crystal; functional; mass density (ρ) [g/cc]
amorphous Si–Sb–Te (29 at.% Si, 7 at.% Sb and 64 at.% Te); an ML model of a learned potential; 4.48
amorphous Si-Y-O-N (cation ratio Si:Y = 80:20, N/(N+O) = 0.29); an ML model of a learned potential; 3.12